Approximate values from a learned model for materials that may not exist (not calculations).

We ran ML-DFT-r2SCAN on melt-quenched amorphous Al$_{18.3}$Si$_{12.6}$Y$_{7.2}$O$_{58.8}$N$_{3.1}$ (remark: a learned potential made the glass) and found that its formation energy per atom (ΔE$_{f}$) is -3.07 eV atom⁻¹. When amorphous S54Mg46 oxynitride with 13% N is calculated with ML-DFT-r2SCAN (remark: a learned potential made the glass), the formation energy per atom (ΔE$_{f}$) is -2.31 eV atom⁻¹. When melt-quenched amorphous Si$_{27}$Mg$_{10.2}$Sr$_{2}$O$_{50.5}$N$_{10.4}$ is calculated with ML-DFT-r2SCAN (remark: a learned potential made the glass), the formation energy per atom (ΔE$_{f}$) is -2.58 eV atom⁻¹. We ran ML-r²SCAN+D3 on melt-quenched amorphous S-As-Sb-Se-Ga (30 at.% As, 21 at.% Sb, 7 at.% Se and 6 at.% Ga, balance S) (remark: a learned potential made the glass) and found that its formation energy per atom (ΔE$_{f}$) is -0.13 eV atom⁻¹.